Throughout this document, values are a machine-learned model's estimates of what the named functional would produce, not calculations or measurements. Some random noise has been added.

The predicted relaxed work of separation for Ti-ended 211 MAX-type Ti2SC(0001) coated with Ag(111), with C at a dose of 4.8e14 cm^-2 at the boundary (remark: not checked against measurements), using ML-estimated r2SCAN, is 2.2 J/m².
When Sr substituting for Ge adjacent to Ni on the Ge sublattice in SiGe (F-43m) is treated with ML-estimated HSE06, the binding energy (drop in energy from two distant neutral defects to one neutral pair) is 1.2 eV.
Using ML-estimated HSE06, we find that the pair binding strength (energy by which the neutral pair lies below its separate neutral constituents) for the Se-on-O substitution and a single Nb interstitial in adjacent positions in the La2O3 (P-3m1) lattice is about 0.5 eV.
In ML-estimated r2SCAN, the relaxed adhesion energy (work per area to split the interface, minimized over which surface keeps the impurity) associated with the Mo(110)/Mo-ended cubic perovskite-type SrMoO3(001) boundary decorated with F at 14.3 atoms per nm² (remark: not checked against measurements) is about 1.1 J/m2.
In the case of In at a site normally held by Si sitting between the VSi2 film and the Si(110) surface (remark: an idealized interface), the segregation energy (best interface site versus semiconductor bulk, negative values favour pile-up) from ML-estimated r2SCAN is -1.4 eV.
Using ML-estimated HSE06, we find that the neutral-pair binding energy for Si on the Se sublattice and the H interstitial side by side in ZnSe (F-43m) is about 2.83 eV.
We consider the Zr_i defect at the Si(001) face beneath a layer of Ga (remark: an idealized interface), for which the ML-estimated r2SCAN segregation energy (dopant energy at the best interface site minus that inside the semiconductor) is about -2.67 eV.
For a single Ge atom replacing Si and the Mo interstitial side by side in silicon, we find the ML-estimated HSE06 neutral complex binding energy to be about 0.1 eV.
With the ML-estimated HSE06 functional, the pair binding energy for an extra Hf atom between lattice sites directly beside substitutional Br on the Ge site in SiGe (F-43m) (remark: all defects neutral) works out to 2.5 eV.
Applied to Co(0001) in contact with Sn-ended orthorhombic perovskite-type SrSnO3(010) across an interface containing H at an areal density of 13.3 nm^-2 (remark: not checked against measurements), ML-estimated r2SCAN gives the separation energy per unit area (after relaxation, impurity kept on the side that minimizes the energy) as 0.7 J/m².
We report the ML-estimated HSE06 total complex binding energy (summed formation energies of the neutral constituents minus that of the neutral cluster) for a vacant site bordered by one B and three Al in substitutional positions in Ge (Fd-3m) as about 1.5 eV.
For reference, the ML-estimated HSE06 neutral complex binding energy for Sc at an interstitial site captured by a single As vacancy in zinc-blende AlAs is about 1.9 eV.
Property: total association energy (energy released when the vacancy and all dopants come together, all species neutral); system: a monovacancy with two In and two Te substituted in its first shell in Ge; ML-estimated HSE06 value: 6.41 eV.
We consider vanadium at an interstitial site in the first coordination shell of Cr at a site normally held by Ge in germanium (remark: all defects neutral), for which the ML-estimated HSE06 defect-defect binding energy is about 2.8 eV.
This section concerns the Ga-on-Si substitution immediately neighbouring Se occupying one Ge site in SiGe, ordered as zinc blende (the real alloy is random), whose binding energy (energy released when two neutral defects form a neutral pair) in ML-estimated HSE06 is 2.2 eV.
For substitutional S where Be meets SiGe(001) (remark: an idealized interface), ML-estimated r2SCAN gives the segregation energy per atom (most stable interface position minus a position inside the semiconductor) as about -2.2 eV.
Turning to interstitial O at the plane of contact between NiSi (MnP type) and Ge(001) (remark: an idealized interface), the ML-estimated r2SCAN best-site segregation energy (interface minus semiconductor interior) amounts to about -0.6 eV.
Applied to a vacancy decorated with one Sb and three Be on adjacent substitutional sites in silicon (remark: all defects neutral), ML-estimated HSE06 gives the cumulative binding energy as 6.3 eV.
